# Output of a DFT surrogate for known or invented materials

Ag2Rh5 in C2/m, Ag and Rh on each other's sites, charge: 0 by ML-r2SCAN -> energy cost of swapping two nearby atoms -0.09 eV
Pd3ZrO8 in Pm, temperature: 300 by ML-r2SCAN -> average lattice thermal conductivity κL at 300 K without isotope scattering (Boltzmann transport equation, r2SCAN) 22.1 W/m·K